## Al (111)/ML MoTe2 junction
ML-r2SCAN+rVV10 with HSE06 band edges results
remark: this method failed a lab check
n-type Schottky barrier: 0.45 eV

## monolayer SnO on IrO2(110)
ML-r2SCAN+rVV10 with HSE06 band edges results
remark: this method failed a lab check
n-type Schottky barrier: 2.24 eV

## Ca2N/ML PbI2 junction
ML-r2SCAN+rVV10 with HSE06 band edges results
remark: this method failed a lab check
n-type Schottky barrier: 0.85 eV

## Zn (10-10)/ML WSe2 junction
ML-r2SCAN+rVV10 with HSE06 band edges results
remark: this method failed a lab check
n-type Schottky barrier: 0.88 eV

## Ru (11-20)/ML PtSe2 junction
ML-r2SCAN+rVV10 with HSE06 band edges results
remark: this method failed a lab check
n-type Schottky barrier: 1.53 eV

## VTe2/ML BiOCl junction
ML-r2SCAN+rVV10 with HSE06 band edges results
remark: this method failed a lab check
n-type Schottky barrier: 0.18 eV

## Co (0001)/ML GaS junction
ML-r2SCAN+rVV10 with HSE06 band edges results
remark: this method failed a lab check
n-type Schottky barrier: 0.64 eV

## Ir (100)/ML MoSSe (S side down) junction
ML-r2SCAN+rVV10 with HSE06 band edges results
remark: this method failed a lab check
n-type Schottky barrier: 0.75 eV

## Rh (100)/ML SnO junction
ML-r2SCAN+rVV10 with HSE06 band edges results
remark: this method failed a lab check
n-type Schottky barrier: 2.08 eV

## monolayer SnSe on Cu(100)
ML-r2SCAN+rVV10 with HSE06 band edges results
remark: this method failed a lab check
n-type Schottky barrier: 0.57 eV

## AuIn2 (111)/ML HfS2 junction
ML-r2SCAN+rVV10 with HSE06 band edges results
remark: this method failed a lab check
n-type Schottky barrier: 0.28 eV

## monolayer WSSe (S side down) on Fe(100)
ML-r2SCAN+rVV10 with HSE06 band edges results
remark: this method failed a lab check
n-type Schottky barrier: 0.44 eV

## monolayer GeSe on In(001)
ML-r2SCAN+rVV10 with HSE06 band edges results
remark: this method failed a lab check
n-type Schottky barrier: 0.75 eV

## Tl (0001)/ML InSe junction
ML-r2SCAN+rVV10 with HSE06 band edges results
remark: this method failed a lab check
n-type Schottky barrier: 0.04 eV

## In (101)/ML PdSe2 junction
ML-r2SCAN+rVV10 with HSE06 band edges results
remark: this method failed a lab check
n-type Schottky barrier: 0.61 eV

## NbS2/ML TiS3 junction
ML-r2SCAN+rVV10 with HSE06 band edges results
remark: this method failed a lab check
n-type Schottky barrier: 0.96 eV

## monolayer PtTe2 on Ru(11-20)
ML-r2SCAN+rVV10 with HSE06 band edges results
remark: this method failed a lab check
n-type Schottky barrier: 1.21 eV

## TiC (100)/ML α-In2Se3 (octahedral In down) junction
ML-r2SCAN+rVV10 with HSE06 band edges results
remark: this method failed a lab check
n-type Schottky barrier: -0.37 eV

## PtTe2/ML PbI2 junction
ML-r2SCAN+rVV10 with HSE06 band edges results
remark: this method failed a lab check
n-type Schottky barrier: 0.13 eV

## monolayer GeS on ZrSiS
ML-r2SCAN+rVV10 with HSE06 band edges results
remark: this method failed a lab check
n-type Schottky barrier: 1.60 eV

## monolayer GeS on IrTe2
ML-r2SCAN+rVV10 with HSE06 band edges results
remark: this method failed a lab check
n-type Schottky barrier: 1.69 eV

## PdBi2/ML ZrS2 junction
ML-r2SCAN+rVV10 with HSE06 band edges results
remark: this method failed a lab check
n-type Schottky barrier: 0.28 eV

## Al (100)/ML HfSe2 junction
ML-r2SCAN+rVV10 with HSE06 band edges results
remark: this method failed a lab check
n-type Schottky barrier: 0.26 eV

## Cu (110)/ML HfSe2 junction
ML-r2SCAN+rVV10 with HSE06 band edges results
remark: this method failed a lab check
n-type Schottky barrier: 0.18 eV

## Cd (10-10)/ML BiOBr junction
ML-r2SCAN+rVV10 with HSE06 band edges results
remark: this method failed a lab check
n-type Schottky barrier: -0.39 eV

## Pb (110)/ML arsenene junction
ML-r2SCAN+rVV10 with HSE06 band edges results
remark: this method failed a lab check
n-type Schottky barrier: 0.57 eV

## ZrTe2/ML SnS2 junction
ML-r2SCAN+rVV10 with HSE06 band edges results
remark: this method failed a lab check
n-type Schottky barrier: 0.28 eV

## monolayer MoSSe (Se side down) on MoSi2(110)
ML-r2SCAN+rVV10 with HSE06 band edges results
remark: this method failed a lab check
n-type Schottky barrier: 0.65 eV

## Bi (01-12)/ML PtS2 junction
ML-r2SCAN+rVV10 with HSE06 band edges results
remark: this method failed a lab check
n-type Schottky barrier: 0.65 eV

## 1T-TaSe2/ML ZrSe2 junction
ML-r2SCAN+rVV10 with HSE06 band edges results
remark: this method failed a lab check
n-type Schottky barrier: 0.26 eV

## monolayer Bi2Te3 on Bi(0001)
ML-r2SCAN+rVV10 with HSE06 band edges results
remark: this method failed a lab check
n-type Schottky barrier: -0.73 eV

## monolayer WSSe (S side down) on Ta(100)
ML-r2SCAN+rVV10 with HSE06 band edges results
remark: this method failed a lab check
n-type Schottky barrier: 0.71 eV